According to ML-r2SCAN meta-GGA, Y2Mg2Ge (space group C2/c) has a free-carrier plasma frequency of 2.20 eV.
According to ML-r²SCAN+rVV10 with HSE06 band edges, trigonal CaO2H2(0001) deposited on trigonal HfS2(0001) has a valence-band offset (CaO2H2 minus HfS2) of 0.56 eV.
According to ML-r2SCAN meta-GGA, Ca8TaSn3O2 (space group P-1) has an estimated energy gap of 0.00 eV.
At the ML-r²SCAN with HSE06 band edges level, substitutional F on the O site (F_O) in Ag3ReO4Se (space group P213, no. 198) (Δμ at the growth limit of lowest defect ΔHf) (remark: further charges may be stable) shows a formation energy for EF in the middle of the band gap of 1.01 eV.
At the ML-r2SCAN meta-GGA level, a neutral missing Sr atom (v_Sr) in SrCo2Hg9 (space group P6/mmm, no. 191) (Sr-rich) shows a ΔEf of 2.51 eV.
At the ML-r²SCAN+rVV10 with HSE06 band edges level, a substitutional Pt impurity (Pt_Se) in Se (space group R-3, no. 148) (remark: further charges may be stable) shows an acceptor ionization energy (0/−1) of 1.03 eV.
At the ML model of the study of a defect (r²SCAN, against HSE06's band edges) level, interstitial H (H_i) in MgMoO4 (space group P2/c, no. 13) (remark: further charges may be stable) shows a ΔHf of the defect at EF = E_VBM + Eg/2 in its most favorable growth limit of -0.57 eV.
According to ML-r²SCAN+rVV10 with HSE06 band edges, cubic Ca(110) on top of hexagonal MoTe2(0001) (remark: this method failed a lab check) has an n-type Schottky barrier height of 0.30 eV.